{"compound": "Y₄SbS₂", "space_group": "Cmcm", "method": "ML-DFT-r2SCAN", "bulk modulus K [GPa]": 80}
{"compound": "Er₂S₃ (dierbium trisulfide)", "space_group": "P2₁/m", "method": "ML-DFT-r2SCAN", "bulk modulus K [GPa]": 75}
{"compound": "Al₂LaBaO₅", "space_group": "P4/mmm", "method": "ML-DFT-r2SCAN", "bulk modulus K [GPa]": 158}
{"compound": "SiCo5", "space_group": "P-3m1", "method": "ML-r2SCAN+rVV10", "bulk modulus K [GPa]": 219}
{"compound": "SnHf₄Pt₅S₂₀", "space_group": "C2/m", "method": "ML-r2SCAN+rVV10", "bulk modulus K [GPa]": 39.9}
{"compound": "C6H6N6O3", "space_group": "P21/m", "method": "ML-r2SCAN+rVV10", "bulk modulus K [GPa]": 17.5}
{"compound": "Y₃Ru₂Ca₃", "space_group": "C2/m", "method": "ML-DFT-r2SCAN", "bulk modulus K [GPa]": 35.2}
{"compound": "Ga₄Ca₃", "space_group": "Cccm", "method": "ML-DFT-r2SCAN", "bulk modulus K [GPa]": 44.9}
{"compound": "Ag₂K₂", "space_group": "P6₃/mmc", "method": "ML-DFT-r2SCAN", "bulk modulus K [GPa]": 12.3}
{"compound": "AgSb₂", "space_group": "P4₃2₁2", "method": "ML-r2SCAN+rVV10", "bulk modulus K [GPa]": 51.1}
{"compound": "Ga₂GeO₅", "space_group": "Cmcm", "method": "ML-DFT-r2SCAN", "bulk modulus K [GPa]": 197}
{"compound": "FeCs₃I₅", "space_group": "I4/mcm", "method": "ML-r2SCAN+U+rVV10", "bulk modulus K [GPa]": 11.9}
{"compound": "NiMn₃P₄", "space_group": "Pm", "method": "ML-DFT-r2SCAN", "bulk modulus K [GPa]": 112}
{"compound": "CaN₂O₄·3H₂O", "space_group": "P-1", "method": "ML-r2SCAN+rVV10", "bulk modulus K [GPa]": 26.7}
{"compound": "AgCu₂Zn₂Pr", "space_group": "Imm2", "method": "ML-DFT-r2SCAN", "bulk modulus K [GPa]": 95}
{"compound": "AlCdGeAs₃", "space_group": "P2₁/c", "method": "ML-r2SCAN+rVV10", "bulk modulus K [GPa]": 63}